Estimated by a model fitted to DFT

Compound, Symmetry, Case, Method, Remark, Result
periclase (MgO), -, interstitial Mn atom in the first coordination shell of the N_O substitutional defect, ML-HSE06, shallow levels aren't counted, transition level for 0/-1 relative to the VBM 5.49 eV
zircon (ZrSiO4), -, Zr_O substitutional defect adjacent to the Be interstitial, ML-predicted HSE06, shallow levels aren't counted, E(+8/+6) − E_VBM 1.36 eV
tetragonal SrTiO3, -, Sn substituting for Ti in the first coordination shell of substitutional B on the Ti site, estimated HSE06, -, binding energy of the neutral pair 0.02 eV
diamond cubic Si, Fd-3m, 1NN complex of an interstitial Na atom with Sb occupying one Si site, surrogate HSE06, -, binding energy with the Fermi level at the valence band's top -0.39 eV
wurtzite GaN, P63mc, Fe interstitial immediately neighbouring Ti on the Ga sublattice, ML-HSE06, -, stabilization energy of the pair in Ti_Ga(0) + Fe_i(0) → Ti_Ga–Fe_i(0) 0.51 eV
germanium, -, Ga on Ge's site next to interstitial O, ML-HSE06, -, binding energy of the pair in charge state -1 0.12 eV
HfO2, -, "N on O moving with a neighbouring V_O in the -1 charge state, polar orthorhombic", ML-r2SCAN, -, hopping barrier for long-range diffusion 2.88 eV
β-Ga2O3, -, interstitial O atom as a nearest neighbour of a single Lu atom replacing Ga, ML-predicted HSE06, -, binding energy when E_F lies at mid-gap 0.42 eV
SiC, P63mc, "vacancy-mediated O diffusion, 4H, on C's site, paired with a vacancy of C, charge +1", surrogate HSE06, -, kinetic barrier to long-range diffusion 3.82 eV
zinc-blende BN, -, Y at a site normally held by B and substitutional Ge on the B site side by side, ML-HSE06, shallow levels aren't counted, +2/+1 level relative to the VBM 0.09 eV
ZnTe, F-43m, O_i interstitial beside a Ti atom occupying a Zn site, ML-estimated HSE06, -, binding energy for all-neutral constituents 0.34 eV
α-quartz SiO2, -, Na at a site normally held by Si and one Be atom in place of a host Si atom side by side, ML-predicted HSE06, -, charge-conserving binding energy for Be_Si(0) + Na_Si(-1) → Be_Si–Na_Si(-1) 3.26 eV
"Hf0.5Zr0.5O2 in hafnia's polar orthorhombic form, with Hf and Zr in alternate (001) planes", -, Be atom occupying a Zr site paired with a Ta_Hf substitution, ML-HSE06, -, binding energy (positive if they attract) (Be_Zr(+1) + Ta_Hf(+1) → Be_Zr–Ta_Hf(+2)) 0.26 eV
CoSi2, Fm-3m, "Lu migration by the vacancy mechanism, fluorite-type, on Si's site, paired with a vacancy of Si", surrogate r2SCAN, -, migration energy 2.34 eV
InGaZnO4, P2/m, "Mg at a Ga site paired with N in place of one O atom, an ordered alloy", estimated HSE06, -, charge-conserving binding energy for Mg_Ga(-1) + N_O(-1) → Mg_Ga–N_O(-2) -0.86 eV
quartz-type GeO2, -, S on O's site next to interstitial Ge, ML-HSE06, -, complex binding energy for total charge +3 -0.58 eV